crystal	functional	Wad (unrelaxed) [J/m²]
1L α-In2Se3 (tetrahedral In down) in contact with PtTe	ML-r²SCAN+rVV10	0.30